None of the values below was calculated or measured; each is a machine-learned estimate of what the named method would yield. Some random noise has been added.

Within ML-predicted HSE06, the total binding energy (neutral cluster relative to all its separate neutral parts, positive if bound) for a vacancy whose nearest neighbours include two Sb and two Zn in diamond cubic silicon comes to about 7.7 eV.
Using ML-predicted HSE06, we find that the binding energy E_b (neutral pair from neutral constituents, positive = bound) for a defect pair of an interstitial Li atom and an interstitial vanadium atom in zinc blende Si0.5Ge0.5 (F-43m, alloy in an ordered configuration) is about 1.35 eV.
According to ML-predicted HSE06, the binding energy of the added interstitial for the complex formed when interstitial F joins the dopant-decorated vacancy Mg3V in Si (remark: all defects neutral) equals 3.4 eV.
Density functional theory with ML-predicted HSE06 puts the binding energy (positive if they attract) (between neutral defects) for a pair made of Ca at a substitutional site and Ga at a substitutional site (Ca_Si–Ga_Si) in elemental silicon (Si) at about 1.14 eV.
In the ML-predicted HSE06 description of the defect in diamond-cubic germanium made by adding an extra Cl atom between lattice sites to a vacancy with three N on neighbouring lattice sites (remark: all defects neutral), the stepwise interstitial binding energy is 4.28 eV.
System: a single Ni interstitial attached to the Se2V cluster in Si-I; functional: ML-predicted HSE06; trap binding energy (last interstitial only, all species neutral, positive if trapped): 2.04 eV.
Property: Eb (neutral pair from neutral constituents, > 0 is attractive); system: Sr on Ge's site next to interstitial N in zinc-blende SiGe (F-43m, an ordered alloy); ML-predicted HSE06 value: 2.7 eV.
The ML-predicted HSE06 data give the binding energy of the added interstitial for interstitial S bound to the vacancy-dopant cluster Be4V in elemental silicon (remark: all defects neutral) as 5.9 eV.
When Be on Ge's site next to Cu on Ge's site in diamond-cubic Ge (Fd-3m) is treated with ML-predicted HSE06, the binding energy Eb (neutral defects, energy cost of separating the pair) is 0.30 eV.
We consider the H–Ru complex (H_i–Ru_i) in diamond-cubic germanium (Fd-3m, cubic), for which the ML-predicted HSE06 E_bind (positive means attraction) for neutral defects is about 2.3 eV.
In this work, the pairing energy (neutral defects, positive if bound) for the Cd-Na pair (CdGe–NaSi) in zinc-blende SiGe (an ordered alloy) at the ML-predicted HSE06 level is 1.58 eV.
Density functional theory with ML-predicted HSE06 puts the binding energy of the complex for neutral defects (positive = bound) for interstitial Co next to interstitial Mn in diamond-cubic Ge (Fd-3m) at about 1.7 eV.
At the ML-predicted HSE06 level, the pairing energy for neutral defects (isolated defects minus complex) for the N(Si)-Ti(Si) complex in silicon is 2.32 eV.
